Neural-network predictions for real and hypothetical materials (not simulated directly):

H7NiF12 in R-3 was studied in ML-r²SCAN+U, where its zero-point energy equals 134 meV per atom.
Sr2GeSeO6 in No. 163 was studied in ML-r²SCAN, where its cohesive energy Ec equals 4.7 eV atom⁻¹.
Within ML-r²SCAN, ZnNi4In in No. 216 is found to have a spin polarization at EF of -24 %.
Within ML-r²SCAN, Sr4La2Y6In9 in No. 10 is found to have an interband imaginary permittivity ε″ at 1 eV of 32.
ZrRuB2 in No. 62 was studied in ML-r²SCAN, where its magnetic moment per atom equals 0.00 μ_B/atom.
La2FeAgB in No. 123 was studied in ML-r²SCAN, where its logarithmic volume derivative of the magnetic moment equals 1.2.
the ZnO–In0.125Al0.5625Ga0.3125N heterointerface, strained to GaN (0001) was studied in ML-HSE06 + SOC, where its estimated band gap Eg of ZnO equals 2.5 eV.
Within ML-r²SCAN, Mn2PdSi in No. 225 is found to have an electronic density of states at the Fermi level N(EF) of 0.46 per eV per atom.